# Approximate values from a learned model for materials that may not exist

compound, space group, case, functional, remark, result
"β-Ga2O3/β-AlIn0.25Ga0.75O3 interface, strained to β-Al0.75Ga1.25O3 (010)", -, -, an ML model of a dielectric-dependent hybrid with spin–orbit coupling, this method failed a lab check, electron barrier from the first layer into the second 0.6 eV
hexagonal InMo3Se3(10-10) surface, "P63/m, No. 176", -, an ML model of the study of adsorption in HSE06 (starting from r²SCAN+rVV10's structures), -, adsorption energy of H by HSE06 0.7 eV
monolayer GaSe on Au(100), -, -, ML-r²SCAN+rVV10 with HSE06 band edges, this method failed a lab check, electron barrier 1.0 eV
"In0.875Ga0.125As/AlAs0.75Sb0.25 interface, strained to GaAs (001)", -, -, ML-HSE06 with spin–orbit coupling, this method failed a lab check, hole barrier from the first layer into the second 0.4 eV
orthorhombic Mg2RuH4, "Cmcm, No. 63", -, ML-DFT-r2SCAN, -, electron effective mass 0.7 electron masses
amorphous Ga96Sr4 oxynitride with 28% N, -, -, ML-DFT-r2SCAN, a learned potential made the glass, formation energy -1.8 eV/atom
cubic Ni2Ru3Ge, "Fd-3m, No. 227", -, ML-DFT-r2SCAN, -, mean linear thermal expansion at 300 K 10 ppm/K
amorphous SiO2/HfO2 with an oxide layer of 75% Ti and 25% Ga, -, -, ML-DFT-r2SCAN, a learned potential made the glass; this method failed a lab check; the HfO2 is largely crystalline, threshold shift -0.01 V
orthorhombic KPdIn3Bi, "Pmm2, No. 25", -, ML-DFT-r2SCAN, -, estimated band gap 0.0 eV
monoclinic BaY3Sb2O10, "P21, No. 4", "neutral point defect Va_O, oxygen chemical potential at its upper limit", ML-DFT-r2SCAN, -, formation energy 2.7 eV
monoclinic BiAtCl2, "C2/m, No. 12", 300 K, ML-r²SCAN+rVV10, -, isotopically pure lattice thermal conductivity 0.8 W/(m K)
amorphous Al60Y40 oxynitride with 25% N, -, -, ML-DFT-r2SCAN, a learned potential made the glass, static dielectric constant 14